Surrogate-model predictions

estimated r2SCAN+rVV10 gives Rh(111) on TiSi2(001) (C49 structure) (remark: this method has passed no lab check, and failed one on pairs that react) a work of separation of 4.9 J/m².
estimated r2SCAN+rVV10 predicts that I-42m Cu2HgSiTe4(001) on R-3m NaYS2(10-14) has a work of separation of 0.4 J/m².